Estimates, from a fitted model

For each compound: ML-estimated bandgap [electron volts]; ML-estimated bulk modulus [GPa]
Sr₃N₀.₆₄₄As₀.₂₇₆O₀.₀₆Sb: 1.12 45.6
Cs0.02Rb0.98In5S8: 2.19 47.3
Ba₁.₁Sr₀.₉ZnWO₆: 3.58 134
Mg₀.₂Fe₀.₈GeO₂ (Pna2₁, orthorhombic): 1.86 78
TiS₁.₉O₀.₁: 0.71 46.6
ZnSi0.05Ge0.95P2: 2.00 81
Sr2.7Ba0.3Ti2O5F4: 3.49 96
potassium erbium barium selenide KErBaSe₃: 2.99 37.3
lutetium erbium iron oxide Lu₀.₃Er₀.₇Fe₂O₄: 0.62 139
gallium yttrium oxide GaY₂₅O₃₉: 5.86 149
LiAg₁₁P₄O₁₆: 2.74 77
Rb₂AgIBr₂: 3.35 15.7
calcium magnesium zinc oxide Ca₀.₈₅Mg₀.₁₅ZnO₂ (Pnma, orthorhombic): 4.16 108
yttrium aluminum nitride Y₀.₃Al₀.₇N: 4.10 158
Ag₈CeO₅.₉Te₀.₁: 1.61 89
FeYb₂S₀.₃₂Te₃.₆₈: 0.59 44.2
Rb₂SeBr₆: 2.05 16.1
As₀.₄P₀.₆: 0.21 29.4
cesium hafnium sulfide Cs₄Hf₃S₁₄ (C2/c, monoclinic): 2.53 20.8
P63 Ba4Sn3S9Cl2: 2.39 30.4
CdZnGe₂As₄: 0.86 69
EuCu2SnO4: 1.79 100
cerium europium oxide Ce₀.₈₂Eu₀.₁₈O₁.₉: 2.99 186
molybdenum gallium silicide MoGa₀.₀₆Si₁.₉₄: 0.36 207
Cd0.99Bi0.01O: 2.47 148
Cs₂In₀.₉₉Fe₀.₀₁ScO₄: 3.81 67
zinc cadmium sulfide Zn₀.₉Cd₀.₁S: 3.39 75
Pr2Zr2Sn4O13: 3.01 111
TiSbSe₃: 0.50 43.1
Ge₀.₀₄Pb₀.₉₆Se: 0.23 52
iridium selenide Ir₂Se₃ (P2₁/c, monoclinic): 0.86 140
Nb2Bi2Pb0.94Ba0.06O9: 3.07 87